Surrogate-model predictions

monoclinic ZrO2, K atom occupying a Zr site next to substitutional W on the Zr sublattice by ML-HSE06 (remark: shallow levels aren't counted) => energy of the +3/+2 transition above the valence band top 0.52 eV
α-quartz SiO2, C_i defect immediately neighbouring an extra O atom between lattice sites by estimated HSE06 (remark: shallow levels aren't counted) => +2/+1 charge-state transition energy above the VBM 0.6 eV
θ-Al2O3, C on the O sublattice as a nearest neighbour of Zn on the Al sublattice by ML-HSE06 (remark: shallow levels aren't counted) => transition level above valence band (+5/+4) 0.29 eV
ferroelectric orthorhombic HfO2, complex of a single K interstitial and a single P atom replacing Hf at nearest-neighbour separation by ML-HSE06 (remark: shallow levels aren't counted) => ε(0/-2) referenced to the valence band edge 4.84 eV
diamond cubic Si, chromium atom at an interstitial site next to interstitial oxygen by ML-estimated HSE06 (remark: shallow levels aren't counted) => E(+1/0) − E_VBM 1.13 eV
ceria (CeO2) [Fm-3m], Na on Ce's site next to interstitial Na by estimated HSE06 (remark: shallow levels aren't counted) => transition level above valence band (+1/0) 0.72 eV
wurtzite AlN [P63mc], first-neighbour pair formed by a single Nb atom replacing Al and one Y atom in place of a host Al atom by surrogate HSE06 (remark: shallow levels aren't counted) => ε(+2/+1) above the valence band maximum 2.96 eV
HfZrO4 [Pc], first-neighbour pair formed by a single Be atom replacing Hf and W on the Zr sublattice, an ordered alloy by estimated HSE06 (remark: shallow levels aren't counted) => transition level above valence band (+3/+2) 0.6 eV